These calculated values have been blurred a little, so none is exact.

The transition level below conduction band (+1/0) that approximate DFT-HSE06 assigns to C on P's site next to a vacancy of In in zinc-blende InP (F-43m) (remark: C_P–v_In(+1) can rearrange into a lower defect; C_P–v_In(0) can rearrange into a lower defect; C_P–v_In can rearrange into a lower defect) is 1.3 eV.
What does approximate DFT-HSE06 give for the transition level below conduction band (+2/+1) of an oxygen vacancy adjacent to a silicon vacancy in zircon (ZrSiO$_4$) (remark: v_O–v_Si(+2) can rearrange into a lower defect; the host may rearrange around v_O–v_Si(+2); the host may rearrange around v_O–v_Si(+1); v_O–v_Si can rearrange into a lower defect)? 4.8 eV.
The transition level below conduction band (+7/+5) that approximate DFT-HSE06 assigns to carbon incorporated on the oxygen sublattice adjacent to the hydrogen interstitial in ordered Hf$_{0.5}$Zr$_{0.5}$O$_2$ (Pc, long-range-ordered alloy) (remark: the host may rearrange around C_O–H_i(+7); C_O–H_i(+7) may not be converged) is 3.49 eV.
The approximate DFT-HSE06 number for the transition level below conduction band (+3/+2) of antisite arsenic on the gallium sublattice adjacent to tin incorporated on the gallium sublattice in gallium(III) arsenide (GaAs) is 1.00 eV.
At the approximate DFT-HSE06 level, the transition level below conduction band (+2/+1) for an oxygen vacancy in hexagonal lanthanum(III) oxide is about 2.0 eV.
For a silicon vacancy adjacent to the oxygen interstitial in β-trisilicon tetranitride (remark: v_Si–O_i(-2) can rearrange into a lower defect; v_Si–O_i can rearrange into a lower defect), we find the approximate DFT-HSE06 transition level below conduction band (-2/-3) to be 2.99 eV.
For gallium incorporated on the silicon sublattice adjacent to gallium incorporated on the silicon sublattice in alpha-quartz silicon dioxide (remark: the host may rearrange around Ga_Si–Ga_Si(+1)), approximate DFT-HSE06 gives the transition level below conduction band (+1/0) as about 7.57 eV.
Density functional theory with approximate DFT-HSE06 puts the transition level below conduction band (+1/-2) for tin incorporated on the gallium sublattice adjacent to a gallium vacancy in indium gallium zinc oxide (InGaZnO$_4$) (P2/m, long-range-ordered alloy) (remark: the host may rearrange around Sn_Ga–v_Ga(+1)) at about 1.33 eV.
Evaluating the transition level below conduction band (-2/-3) for lithium incorporated on the gallium sublattice adjacent to zinc incorporated on the gallium sublattice in β-gallia (C2/m) with approximate DFT-HSE06 gives about 1.95 eV.
The transition level below conduction band (+2/0) that approximate DFT-HSE06 assigns to the hydrogen interstitial adjacent to the hydrogen interstitial in cubic zinc(II) sulfide is about 3.2 eV.
